Estimated by a model fitted to DFT

## film of Ho(0001) on PtTe$_{2}$(0001)
estimated r²SCAN+rVV10 results
W$_{sep}$: 2.17 J/m2